Estimates, from a fitted model

# ML-estimated formation enthalpy per atom [eV/atom]; ML-estimated thermal conductivity [W/(cm K)]; ML-estimated polycrystalline bulk modulus [GPa]; ML-estimated melting temperature T_m [K]; ML-estimated highest phonon frequency [cm⁻¹]
LuS2O4 | -2.2 0.028 37.4 945 1100
tetragonal Rb2N (P4/nmm, tetragonal) | -0.11 0.014 14.9 672 630
NH4Tl(SO4)2 | -1.1 0.0079 22.7 537 2700
HfMo2O6 | -2.6 0.060 207 1926 770
InAl | 0.02 1.2 54 584 220
ZrIn21Ni10 | -0.23 0.38 94 1103 220
SrSb2 | -0.70 0.013 32.9 1223 170
Ba2Cd3GeN6O22 | -1.0 0.012 39.3 812 1400
Sr15Eu2Cd2Ga9 | -0.40 0.009 27.3 980 170
Cd2ZnSe3 | -0.76 0.033 56 1447 220
InClO | -1.7 0.063 37.2 1362 600
YZnB5O10 | -2.9 0.064 183 1414 1300
Cs2CuF4 (P4/mmm) | -2.6 0.011 27.1 894 490
orthorhombic La5Au4 (Pnma, orthorhombic) | -0.75 0.038 57 1324 130
NbC0.7308N0.1392 | -0.77 0.30 290 3084 690
Li2H5F7 | -2.1 0.028 21.5 335 2100
OBrN | 0.08 0.023 8.7 263 1500
Ca2PbSe4 | -1.3 0.009 42.1 1243 230
HfPbO4 | -2.4 0.063 177 1878 710
GePd2O4 | -1.2 0.11 167 1503 740
K2TiI6 | -1.2 0.0049 12.1 736 240
NaCClO (R3m) | -1.4 0.019 17.0 558 1600
Co0.98Ni0.02C | 0.12 0.11 259 1545 880
tetragonal ReI4 (I4_1/amd, tetragonal) | -0.12 0.011 14.7 700 230
GdMn0.75Co0.25O2.968 | -2.9 0.023 172 1920 650
NdAlSe3 | -1.6 0.009 63 1391 350
Gd3Nb6CdAsPt5 | -0.71 0.09 157 1846 260
ScFe3F12 | -3.0 0.036 29.3 1025 660
CaIr | -0.29 0.40 102 1626 240
Ho2Se3 | -2.1 0.020 60 1940 210
Si3Te | -0.07 0.066 43.7 1095 520
Er2MnS4 | -1.9 0.029 75 1826 330